glassy Se-Sb-As-Te (15 at.% Sb, 15 at.% As and 12 at.% Te, balance Se)
functional: ML-r2SCAN+D3
remark: a learned potential made the glass
ΔE_form: -0.04 eV atom⁻¹

amorphous Ga25Ge19S43Se13
functional: ML-r2SCAN+D3
remark: a learned potential made the glass
ΔE_form: -0.47 eV atom⁻¹

amorphous Si56Y40Ti4 oxynitride with 12% N
functional: ML-r2SCAN
remark: a learned potential made the glass
ΔE_form: -3.05 eV atom⁻¹

glassy As-Ge-Se-S (28 at.% Ge, 23 at.% Se and 15 at.% S, balance As)
functional: ML-r2SCAN+D3
remark: a learned potential made the glass
ΔE_form: -0.05 eV atom⁻¹

glassy strontium silicon titanium oxide (Si/(Sr+Si+Ti) = 0.3, Ti/(Sr+Si+Ti) = 0.26)
functional: ML-r2SCAN
remark: a learned potential made the glass
ΔE_form: -3.21 eV atom⁻¹

amorphous Si55Co27Ti18 oxynitride with 15% N
functional: ML-r2SCAN
remark: a learned potential made the glass
ΔE_form: -2.49 eV atom⁻¹

amorphous Ge24As13Ga8Se37S18
functional: ML-r2SCAN+D3
remark: a learned potential made the glass
ΔE_form: -0.23 eV atom⁻¹

glassy Ge-S-Ga (40 at.% S and 11 at.% Ga, balance Ge)
functional: ML-r2SCAN+D3
remark: a learned potential made the glass
ΔE_form: -0.20 eV atom⁻¹

amorphous Si34Mn34Ti32 oxynitride with 15% N
functional: ML-r2SCAN
remark: a learned potential made the glass
ΔE_form: -2.46 eV atom⁻¹

amorphous Y65Si18La17 oxide
functional: ML-r2SCAN
remark: a learned potential made the glass
ΔE_form: -3.47 eV atom⁻¹

amorphous As29Si6Se57Te8
functional: ML-r2SCAN+D3
remark: a learned potential made the glass
ΔE_form: -0.07 eV atom⁻¹

glassy Se-Te-Ga (42 at.% Te and 10 at.% Ga, balance Se)
functional: ML-r2SCAN+D3
remark: a learned potential made the glass
ΔE_form: -0.09 eV atom⁻¹

glassy SiYON (28.2 at.% Si, 11 at.% Y, 36.5 at.% O and 24.3 at.% N)
functional: ML-r2SCAN
remark: a learned potential made the glass
ΔE_form: -2.36 eV atom⁻¹

glassy SiLaScON (28.1 at.% Si, 6.6 at.% La, 2.2 at.% Sc, 50.5 at.% O and 12.6 at.% N)
functional: ML-r2SCAN
remark: a learned potential made the glass
ΔE_form: -2.68 eV atom⁻¹

glassy silicon strontium aluminum titanium oxide (Sr/(Si+Sr+Al+Ti) = 0.37, Al/(Si+Sr+Al+Ti) = 0.15, Ti/(Si+Sr+Al+Ti) = 0.06)
functional: ML-r2SCAN
remark: a learned potential made the glass
ΔE_form: -3.17 eV atom⁻¹

amorphous Si47Mn28Y25 oxide
functional: ML-r2SCAN
remark: a learned potential made the glass
ΔE_form: -2.81 eV atom⁻¹

glassy Te-As-Sb (22 at.% As and 11 at.% Sb, balance Te)
functional: ML-r2SCAN+D3
remark: a learned potential made the glass
ΔE_form: 0.09 eV atom⁻¹

amorphous Si61Ti20Y19 oxide
functional: ML-r2SCAN
remark: a learned potential made the glass
ΔE_form: -3.12 eV atom⁻¹

glassy SiSrYON (29.8 at.% Si, 4.5 at.% Sr, 3 at.% Y, 50.8 at.% O and 11.9 at.% N)
functional: ML-r2SCAN
remark: a learned potential made the glass
ΔE_form: -2.63 eV atom⁻¹

glassy Te-As-Ga (27 at.% As and 11 at.% Ga, balance Te)
functional: ML-r2SCAN+D3
remark: a learned potential made the glass
ΔE_form: 0.01 eV atom⁻¹

glassy YSiLaON (19 at.% Y, 16.7 at.% Si, 3.1 at.% La, 50.8 at.% O and 10.4 at.% N)
functional: ML-r2SCAN
remark: a learned potential made the glass
ΔE_form: -3.10 eV atom⁻¹

glassy silicon aluminum titanium oxide (Al/(Si+Al+Ti) = 0.27, Ti/(Si+Al+Ti) = 0.1)
functional: ML-r2SCAN
remark: a learned potential made the glass
ΔE_form: -2.98 eV atom⁻¹

glassy magnesium silicon titanium oxide (Si/(Mg+Si+Ti) = 0.37, Ti/(Mg+Si+Ti) = 0.09)
functional: ML-r2SCAN
remark: a learned potential made the glass
ΔE_form: -2.96 eV atom⁻¹

amorphous Si32As12Se56
functional: ML-r2SCAN+D3
remark: a learned potential made the glass
ΔE_form: -0.30 eV atom⁻¹